Surrogate-model predictions

[ML-predicted HSE06] wurtzite AlN (P63mc), C on Al's site next to interstitial H: binding energy (positive if they attract) (C_Al(+1) + H_i(-1) → C_Al–H_i(0)) = 2.92 eV
[surrogate HSE06] wurtzite GaN (P6₃mc, no. 186), Hf_Ga-Sn_Ga: binding energy (positive if they attract) (Fermi level at the conduction band's bottom) = -0.31 eV
[ML-HSE06] monoclinic HfO2 (P21/c), Lu on Hf's site next to interstitial N: binding energy (positive if they attract) (Lu_Hf(-1) + N_i(-3) → Lu_Hf–N_i(-4)) = -0.39 eV
[ML-predicted HSE06] diamond cubic Si, Be_Si-Fᵢ: binding energy (positive if they attract) (Be_Si(-2) + F_i(+1) → Be_Si–F_i(-1)) = 1.65 eV
[ML-HSE06] alpha-Ge, V_Ge-Crᵢ: binding energy (positive if they attract) (Fermi level at mid-gap) = 2.52 eV
[estimated HSE06] 4H-CSi (P6₃mc, no. 186), Te_C-Fᵢ: binding energy (positive if they attract) (Te_C(+2) + F_i(+1) → Te_C–F_i(+3)) = -0.42 eV
[ML-estimated HSE06] beta-Ga2O3 (C2/m), K on Ga's site next to S on O's site: binding energy (positive if they attract) (Fermi level at the host's own trapped hole's level) = 1.97 eV
[ML-HSE06] c-In₂O₃, S_O-S_O: binding energy (positive if they attract) (S_O(+2) + S_O(+2) → S_O–S_O(+4)) = -0.2 eV
[ML-predicted HSE06] cubic SZn, C_Zn-V_S: binding energy (positive if they attract) (between neutral defects) = 1.52 eV